Surrogate-model predictions

Sr(111) on TaN(10−10) (tungsten carbide type); ML-estimated r2SCAN+rVV10 (remark: this method has passed no lab check, and failed one on pairs that react); work of separation 2 J/m²
Fd-3m LuIr2(111) on Pm-3m CoGa(111); ML-estimated r2SCAN+rVV10; work of separation 4.1 J/m²
Mo2B(101) on top of FePt(001); ML-estimated r2SCAN+rVV10; work of separation 5.1 J/m²
TaO2(110) on top of Fe(110); ML-estimated r2SCAN+rVV10; work of separation 2.4 J/m²